According to ML-DFT (r2SCAN), Ba4HoSCl7O (P63mc) has a bulk modulus K of 37 GPa. According to ML-r2SCAN+U, NaCaPO4 (P6322) has a bulk modulus K of 78 GPa. According to ML-DFT (r2SCAN), Hg$_2$ZnHfLaBa (P4/mmm, No. 123) has a bulk modulus K of 50 GPa. At the ML-DFT (PBEsol) level, Sr$_3$Ge (Pm$\bar{3}$n, No. 223) shows a bulk modulus K of 24 GPa. According to ML-DFT (r2SCAN), Ga$_4$Mn$_3$C (R$\bar{3}$m, No. 166) has a bulk modulus K of 98 GPa. According to ML-DFT (r2SCAN), Ag$_2$Co$_2$CdMg$_2$Pm (P3m1, No. 156) has a bulk modulus K of 71 GPa. According to ML-DFT (r2SCAN), Ga$_7$Cd$_8$As (R3, No. 146) has a bulk modulus K of 54 GPa. At the ML-DFT (r2SCAN) level, NiFeLa$_7$S$_2$ (R$\bar{3}$, No. 148) shows a bulk modulus K of 38 GPa. According to ML-DFT (r2SCAN), SnInCu$_2$ (P4/mmm, No. 123) has a bulk modulus K of 84 GPa. According to ML-r2SCAN+U, PtTe$_2$O$_6$ (P$\bar{3}$1m, No. 162) has a bulk modulus K of 99 GPa. At the ML-DFT (r2SCAN) level, IrY$_2$Si (P2$_1$/m, No. 11) shows a bulk modulus K of 98 GPa. At the ML-DFT (r2SCAN) level, Zn$_2$PdSr (R$\bar{3}$m, No. 166) shows a bulk modulus K of 55 GPa. At the ML-DFT (r2SCAN) level, Ga$_4$LaP$_{12}$ (Im$\bar{3}$, No. 204) shows a bulk modulus K of 89 GPa. At the ML-r2SCAN+D4 level, Hf6Th3Sc8Sn2S22 (Pmmm) shows a bulk modulus K of 87 GPa. At the ML-DFT (r2SCAN) level, Au$_3$InNb$_4$La$_2$ (P$\bar{4}$m2, No. 115) shows a bulk modulus K of 112 GPa. At the ML-r2SCAN+rVV10 level, Cd$_{15}$Te$_{14}$Mo$_3$Se$_7$ (Imm2, No. 44) shows a bulk modulus K of 39 GPa.